Estimates for ideal, clean interfaces

Nb(110) on WO2(100) (tugarinovite type); ML-estimated r²SCAN+rVV10 (remark: this method has passed no lab check, and failed one on pairs that react); ideal work of separation: 3 J/m^2
rhombohedral InSe(0001) on trigonal CaMg2N2(0001); ML-estimated r²SCAN+rVV10; ideal work of separation: 0.4 J/m^2
cubic TmAu(111) on distorted antiperovskite Ca3AsN(110); ML-estimated r²SCAN+rVV10 (remark: this method failed a lab check: work of separation); ideal work of separation: 1.7 J/m^2
face-centered cubic Pt(100) on cubic Laves phase NdMg2(100); ML-estimated r²SCAN+rVV10; ideal work of separation: 4.6 J/m^2
hexagonal AlB2(10-11) on tetragonal MgF2(101); ML-estimated r²SCAN+rVV10 (remark: this method failed a lab check: work of separation); ideal work of separation: 0.6 J/m^2
P6/mmm TaB2(10-11) on Fm-3m HfO2(111); ML-estimated r²SCAN+rVV10 (remark: this method failed a lab check: work of separation); ideal work of separation: 1 J/m^2
Na(110) on YB6(111) (calcium hexaboride type); ML-estimated r²SCAN+rVV10 (remark: this method has passed no lab check, and failed one on pairs that react); ideal work of separation: 0.9 J/m^2
monoclinic ScAl3N4(010) [wurtzite (11-20)] on orthorhombic Rh2O3(100); ML-estimated r²SCAN+rVV10; ideal work of separation: 3.6 J/m^2